Properties predicted by machine learning for materials that may not exist (not simulated directly):

HfMoO5 [P4122] was studied in ML-HSE06, where its estimated band gap equals 4.13 eV.